Surrogate-model predictions

baddeleyite-type hafnium oxide, Cu–Cu defect pair (Cu(i)–Cu(i)) / estimated HSE06 (remark: shallow levels aren't counted) / E(−2/0) - E_VBM 5.13 eV